These notes report only estimates from a machine-learned model of what the named methods would give, not calculations or measurements. Some random noise has been added.

The ML-predicted HSE06 number for the neutral-pair binding energy of a vacancy and substitutional Cl on the Ge site side by side in germanium is 2.1 eV.
For the dopant-decorated vacancy GaN2V in Si, the ML-predicted HSE06 overall cluster binding energy (all species neutral, positive when more stable than the fully separated parts) is 6.6 eV.
Density functional theory with ML-predicted HSE06 puts the neutral-interstitial binding energy for the vacancy-centred SnV cluster in Ge with the Ta interstitial attached at 2.93 eV.
ML-predicted HSE06 puts the binding energy of the added interstitial for interstitial B trapped by a cluster of two Sb substituted next to a vacancy in silicon (remark: all defects neutral) at about 5.95 eV.
ML-predicted HSE06 puts the overall binding energy for a cluster of two Be and two Se substituted next to a vacancy in Ge (remark: all defects neutral) at 5.9 eV.
Within the ML-predicted HSE06 approximation, the binding energy (drop in energy from two distant neutral defects to one neutral pair) for a pair of adjacent defects in Si comprising Mo on the Si sublattice and In on a host lattice site takes the value about 0.1 eV.
Property: interstitial binding energy (relative to the existing neutral cluster and a distant neutral interstitial, positive if bound); system: the W interstitial added to the P2V cluster in germanium; ML-predicted HSE06 value: 3.28 eV.
According to ML-predicted HSE06, the pair dissociation energy (energy needed to split the neutral pair into isolated neutral defects) for the Y-on-Ge substitution and the Ag_i defect side by side in SiGe equals 2.58 eV.
The ML-predicted HSE06 result for the attachment energy (one extra neutral interstitial joining a neutral cluster, positive if bound) of the Sb2V complex in Si (Fd-3m) after capturing an interstitial Ni atom is 3.0 eV.
For a single Na interstitial bound to a vacant site bordered by two Be in substitutional positions in Ge, the interstitial trapping energy (energy before capture minus energy after, neutral charge states throughout) expected from ML-predicted HSE06 is 2.7 eV.
ML-predicted HSE06 predicts the total binding energy (neutral cluster relative to all its separate neutral parts, positive if bound) for a cluster of one S and two Zn substituted next to a vacancy in Si to be about 6.1 eV.
The short answer is that the ML-predicted HSE06 stepwise interstitial binding energy for germanium containing interstitial Ag attached to a vacancy whose nearest neighbours include three Al (remark: all defects neutral) is 3.25 eV.
With ML-predicted HSE06, the association energy (energy released on pairing, with all species neutral) for one Na atom in an interstitial position and Li occupying one Ge site side by side in SiGe is 2.25 eV.
